Compound	Symmetry	Functional	Result
triclinic Au4Ge3Sb2Te3(100) surface	P1, #1	ML-r2SCAN+rVV10	surface energy 0.5 J m⁻²
monoclinic Ca3SO6	P2_1/c, #14	ML-DFT (r2SCAN)	shear modulus 71 GPa